Neither calculated nor measured, every value below is a machine-learned model's estimate of what the named method would find. Some random noise has been added.

As for Tl(0001) on TaSi2(10-11) (C40 structure) with Cr at 1.43 monolayer coverage between them (remark: this method has passed no lab check, and failed one on pairs that react), the impurity-modified work of separation with ML-r2SCAN+rVV10 comes out at about 1.8 J/m2.
Within ML-r2SCAN+rVV10, the work of adhesion (energy per area to part the interface into relaxed surfaces, leaving the impurity where the energy is lower) for MoO2(010) (tugarinovite structure) covered first with 2.5e14 atoms/cm² of P and then with Cu(111) (remark: this method has passed no lab check, and failed one on pairs that react) comes to 1.3 J/m².
The ML-r2SCAN+rVV10 number for the work of separation (relaxed, with the impurity staying on whichever surface gives the lower energy) of the Sb(0001)/Re-ended rhenium diboride-type ReB2(0001) stack with Cl at 1.71 monolayer coverage between the layers (remark: this method has passed no lab check, and failed one on pairs that react) is 0.4 J/m².
Our ML-r2SCAN estimate of the work of separation for a layer of Ba(110) on a substrate of Ta2Si(112) (CuAl2 structure) with Zr at a dose of 1.1e15 cm^-2 sandwiched between them (remark: not checked against measurements) is 1.4 J/m².
The ML-r2SCAN number for the relaxed interfacial work of separation of K(110) on TiC(110) (rock salt structure) with 4.2 atoms/nm² of O between them (remark: not checked against measurements) is 1.5 J/m².
Property: relaxed work of separation (impurity left on the energetically preferred surface); system: the Co(0001)-on-Mo2C(101) (ζ-Fe2N structure) interface carrying an amount of C equivalent to 1/3 ML (remark: this method has passed no lab check, and failed one on pairs that react); ML-r2SCAN+rVV10 value: 3.61 J/m².
Checked the ML-r2SCAN interfacial work of separation (both surfaces relaxed, impurity retained by the one that binds it more strongly) for the Ti(0001)/VSi-ended V3Si(001) (A15 structure) stack with a sheet density of 3.7e14 H atoms per cm² between the layers (remark: not checked against measurements) and got 3.8 J/m².
[ML-r2SCAN+rVV10] The film-substrate work of separation (including relaxation, with the impurity remaining on the surface where it is more stable) for Ta(110) bonded to AlN(11-20) (wurtzite structure) with O at a dose of 1.3e15 cm^-2 in between (remark: this method failed its lab check) is 1.9 J/m2.
With ML-r2SCAN, the relaxed separation work (lower of the values for leaving the impurity on the film or on the substrate) for an interface holding O at 0.90 monolayer coverage between TiAl(101) and HfO2(110) (polar orthorhombic hafnia structure) (remark: not checked against measurements) is 1.7 J/m2.
The ML-r2SCAN result for the relaxed work of separation (cost per unit area of detaching the film, with the impurity on the more favourable face) of Ag(111) bonded to B-ended TiB2(0001) (aluminium diboride structure) with 7.2 atoms of Si per square nanometre in between (remark: not checked against measurements) is about 1.2 J/m².
Q: What is the ML-r2SCAN work of separation for a film of In(101) on Al-ended 211 MAX-type Ta2AlC(0001) with 9.2e14 atoms/cm² of H at the interface (remark: not checked against measurements)? A: about 0.4 J/m².
We consider the In(101)/HfSi(111) (FeB structure) interface with 3.1e14 atoms/cm² of H (remark: this method has passed no lab check, and failed one on pairs that react), for which the ML-r2SCAN+rVV10 relaxed separation energy per unit area is about 1.4 J/m2.
The relaxed separation work for the Ru(0001)/rutile-type TiO2(110) stack with 7.8 C atoms per square nanometre between the layers (remark: not checked against measurements), according to ML-r2SCAN, is 0.87 J/m2.
At the ML-r2SCAN+rVV10 level, the relaxed work of adhesion for Sb(0001) in contact with B-type pentoxide-type Ta2O5(100) across an interface containing 3.7e14 atoms/cm² of C (remark: this method failed a lab check: a work of adhesion's change between two substrates) is 0.46 J/m².
The ML-r2SCAN number for the work of separation (relaxed, with the impurity staying on whichever surface gives the lower energy) of Mo(110)/tetragonal zirconia-type ZrO2(001) with 4.4 C atoms per square nanometre between film and substrate (remark: not checked against measurements) is 1.2 J/m².
Entry for an overlayer of TiN(001) on FeB-type TiB(210) with Al at an areal density of 12.8 nm^-2 at the buried interface (remark: not checked against measurements): ML-r2SCAN interfacial work of separation (both surfaces relaxed, impurity retained by the one that binds it more strongly) = about 1.1 J/m².
